Predictions of a model fitted to DFT

When BeSi2Sb2 (space group I-43m, cubic) is calculated with ML-r2SCAN and r2SCAN+rVV10, the high-frequency dielectric constant ε_∞ is 14.4.

When ordered Ba3Al0.5Ga1.5Te4.5Se1.5 (space group C2/c, monoclinic) is calculated with ML-r2SCAN+rVV10, the effective mass of holes is 1.04 m0.

We ran ML-r2SCAN meta-GGA on Pd2CaSiP (space group I4mm, tetragonal) and found that its formation energy is -0.91 eV atom⁻¹.

We ran ML-r2SCAN+rVV10 on the (110) surface of HfReO4 (space group P2/c) and found that its E_vac − E_VBM is 5.18 eV.

When the junction between PbHfxSn1−xO3 (x = 0.5) and PbHfO3 grown on GdScO3(001) is calculated with an ML model of a dielectric-dependent hybrid with spin–orbit coupling (remark: this method failed a lab check), the conduction band offset E_c(PbHfO3) − E_c(PbHf0.5Sn0.5O3) is 0.18 eV.

When the (01-12) surface plane of Zr2Ag3Ge (zirconium silver germanide) (space group R-3m, rhombohedral) is calculated with ML-r2SCAN meta-GGA, the electron work function is 4.05 eV.

When Rb2LaReN4 (rubidium lanthanum rhenium nitride) (space group Im-3m, cubic) (300 K) is calculated with ML-r2SCAN+rVV10, the phonon thermal conductivity of the isotopically pure crystal is 2.39 W m⁻¹ K⁻¹.

We ran an ML model of a dielectric-dependent hybrid with spin–orbit coupling on the junction between KTaxNb1−xO3 (x = 0.75) and Sr0.5Ca0.5Sn0.25Ti0.75O3 grown on LaScO3(001) (remark: this method failed a lab check) and found that its conduction band offset E_c(Sr0.5Ca0.5Sn0.25Ti0.75O3) − E_c(KTa0.75Nb0.25O3) is 0.36 eV.

We ran ML-r2SCAN meta-GGA on PtAl2 on Ga2AsP(001) and found that its interface energy E_int is 1.02 J/m².

When the (011) surface plane of CuCrZrS4 (copper chromium zirconium sulfide) (space group Imma, orthorhombic) (from the bulk band edges) is calculated with ML-r2SCAN meta-GGA, the E_vac − E_VBM is 4.77 eV.

When ordered Mg0.75Cd0.25Al2SnN4(114) surface (space group I-4m2, tetragonal) is calculated with ML-r2SCAN meta-GGA, the surface energy σ is 2.13 J/m².

When V(110) on top of pseudobrookite-structured Ta3N5(011) is calculated with ML-r2SCAN+rVV10 (remark: this method failed a lab check), the ideal work of separation (W_sep) is 3.40 J/m².

We ran ML-r2SCAN+rVV10 on Sr2Si5N8 (space group P3, trigonal) and found that its bulk modulus K is 172 GPa.

We ran ML-r2SCAN+rVV10, averaged at 300 K on GaTmTeO6 (space group P6_3/mmc, hexagonal) and found that its average hole effective mass is 3.4 m0.

When K3YF6 (potassium yttrium fluoride) (space group I4/mmm, tetragonal) is calculated with ML-r2SCAN0, the high-frequency dielectric constant ε_∞ is 1.86.

When Al on Sn's site in Ti3Sn7O20 (space group Cmmm) is calculated with ML-HSE06 hybrid DFT (remark: further charges may be stable), the (0/-) acceptor level above the valence band is 0.51 eV.